# ML estimates for possibly hypothetical materials (not calculations)

[ML-DFT-HSE06] CuH₄NSe₄W [P1, #1], C_{Se} (remark: further charges may be stable): (0/−1) thermodynamic transition level above the valence band edge = 0.93 eV
[ML-r2SCAN+rVV10] I-42m Cu2CdGeTe4(001) on I4/mmm Mn2Au(001) (remark: this method failed a lab check): work of separation per unit area = 1.88 J m-2
[ML-DFT-r2SCAN] Cd2ZnSe3 [Cc]: predicted energy gap = 1.24 eV
[ML-DFT-r2SCAN] CrH₆KRb₂ [Fm3̄m, #225]: E_form = -0.29 eV/atom
[ML-DFT-r2SCAN] Ir [Fm3̄m, #225], dilute Mn impurity: solution energy relative to the elemental solute = -0.92 eV
[ML-DFT-r2SCAN] Ge₂MnSc₂ [C2/m, #12]: E_form = -0.74 eV/atom
[ML-DFT-r2SCAN] MgVRh2 [P4/mmm]: Drude plasma energy ħΩ_p = 3.80 eV
[ML-DFT-r2SCAN] Li₃MgNi₃O₈Ru(150) surface [Cmm2, #35]: r²SCAN ΔE_ads(O) = 1.98 eV
[ML-r2SCAN+rVV10] Co (0001)/1L-MoSi₂N₄: work of adhesion W_adh for rigid separation = 0.46 J m-2
[ML-DFT-r2SCAN] CuPdSe₄ [R3m, #160]: bulk modulus B0 = 58 GPa
[ML-DFT-r2SCAN] NbB/β-Ga₂O₃ (100) stack: interfacial energy = 0.97 J m-2
[ML-DFT-r2SCAN] In₃Tl(211) surface [Pm3̄m, #221]: WF = 3.88 eV